Rough figures, taken from calculations and perturbed at random

approximate r²SCAN gives S migration by the interstitial mechanism in Al2O3 (C2/m) (θ-phase, charge 0) an E$_m$ along [0 1 0] of 0.12 eV.
approximate r²SCAN predicts that Mn migration by the interstitial mechanism in SiC (F-43m) (3C, charge +1) (remark: At the highest saddle the closed shell isn't the lowest electronic state; If the spin changes on the way, to 4 unpaired electrons, the barrier in r2SCAN could be as low as 2.45 eV; If the spin changes on the way, to 4 unpaired electrons, the barrier in HSE06 could be as low as 2.24 eV; If the spin changes on the way, to 2 unpaired electrons, the barrier in r2SCAN in the smaller cell could be as low as 3.25 eV) has a migration energy (E$_m$) for three-dimensional transport of 3.68 eV.